Estimated by a model fitted to DFT

When Nᵢ-Liᵢ in monoclinic HfO₂ (#14) is calculated with ML-estimated hybrid DFT (HSE06), the binding energy (positive if they attract) (Li_i(+1) + N_i(-3) → Li_i–N_i(-2)) is 1.29 eV.
When Liᵢ-Sc_{Al} in wurtzite AlN (#186) is calculated with surrogate hybrid DFT (HSE06), the binding energy (positive if they attract) (between neutral defects) is 0.4 eV.
When Co migration by the interstitial mechanism in CdTe (F-43m) (zinc-blende, charge +1) is calculated with estimated hybrid DFT (HSE06), the migration barrier is 0.49 eV.
We ran ML-estimated hybrid DFT (HSE06) on C migration by the interstitial mechanism in Al2O3 (C2/m) (θ-phase, charge 0) and found that its migration barrier is 1.55 eV.
We ran surrogate hybrid DFT (HSE06) on W_{Zr}-Ti_{Zr} in baddeleyite (ZrO₂) and found that its binding energy (positive if they attract) (between neutral defects) is 0.16 eV.
When Zr on B's site next to Zr on B's site in cubic BAs (F-43m) is calculated with estimated hybrid DFT (HSE06), the binding energy (positive if they attract) (Zr_B(+1) + Zr_B(+1) → Zr_B–Zr_B(+2)) is -0.33 eV.
We ran ML-hybrid DFT (HSE06) on Naᵢ-Cl_{As} in ZB GaAs (remark: shallow levels aren't counted) and found that its transition level above valence band (+3/+1) is 0.57 eV.
When Naᵢ-Crᵢ in Si-I is calculated with ML-estimated hybrid DFT (HSE06), the binding energy (positive if they attract) (Fermi level at the conduction band's bottom) is 0.3 eV.
When Kᵢ-In_{C} in 4H-SiC is calculated with ML-hybrid DFT (HSE06), the binding energy (positive if they attract) (In_C(+1) + K_i(+1) → In_C–K_i(+2)) is 0.1 eV.
We ran estimated hybrid DFT (HSE06) on Cu on Zn's site next to interstitial Be in wurtzite ZnO (P63mc) and found that its binding energy (positive if they attract) (Cu_Zn(0) + Be_i(+2) → Cu_Zn–Be_i(+2)) is 0.38 eV.
We ran ML-predicted hybrid DFT (HSE06) on Hᵢ-Ba_{Zn} in InGaZnO₄ (#10) (ordered arrangement of the alloy atoms) and found that its binding energy (positive if they attract) (Ba_Zn(+1) + H_i(+1) → Ba_Zn–H_i(+2)) is 0.04 eV.
When Kᵢ-Al_{Ge} in diamond-cubic Ge (#227) is calculated with surrogate hybrid DFT (HSE06), the binding energy (positive if they attract) (Al_Ge(-1) + K_i(+1) → Al_Ge–K_i(0)) is 0.41 eV.